Estimates, from a fitted model

# ML-estimated thermal conductivity [W/(m K)]; ML-estimated Debye temperature [K]; ML-estimated bulk modulus B [gigapascals]; ML-estimated shear modulus [GPa]; ML-estimated hardness H [HV]
Ta2PtS6, 15 240 54 30 297
Al2AsP (I-42d, no. 122), 29 440 84 46 700
Ba7SrFe4Si2S18, 1.0 250 46.0 21 275
Al7Ga3C3N6, 14 720 177 110 1325
CaFI, 2.3 210 24.4 15 138
Cd0.7Co0.3Te, 1.3 170 39.4 15 129
Na2CsAs, 0.9 170 19.7 9 115
Cd0.3Cu0.7O, 4.4 310 85 34 420
Lu2S7Si2, 2.4 280 57 26 364
CuRuO3, 6.3 430 202 62 987
BaBiPbSe3F, 0.59 180 36.8 21 103
Cd0.21Hg0.79Te, 1.0 140 42.0 14 41.8
Sb2.74As0.26S2, 0.9 210 35.5 19 113
Zr0.91Ti0.09CoSb, 12 390 134 80 807
Cu3NbS3.62Se0.38, 3.0 290 44.5 26 355
VAsPbO6, 2.2 350 94 40 470
Lu3Si2BrO8, 2.9 410 138 62 772
KLaSiS4, 1.2 240 27.2 15 233
Cd5SeO4, 3.1 270 115 34 255
In4B3As6P, 4.4 310 88 42 569
CrFO, 8 560 126 73 1070
Cs2TeH6, 1.4 130 8.7 5.0 89
Sb0.75S0.25, 1.1 200 41.2 21 116
Cs2Bi8PbSe13S, 0.45 150 34.1 17 82
C9F7I2In, 1.7 170 10.5 5.2 196
Ti0.51Cr1.49AgSe4, 0.73 200 69 22 262
yttrium(III) selenide (Y2Se3), 2.6 250 55 26 281
MgSiN2Yb0.018B0.002O0.03 (Pna21), 19 880 183 110 1720
CaLa4SO6, 2.6 370 103 52 586
YbAs2Se2, 1.4 200 47.9 24 236
KBiSeO, 0.9 190 39.4 19 116
SrHfSi2O7, 2.6 490 127 60 891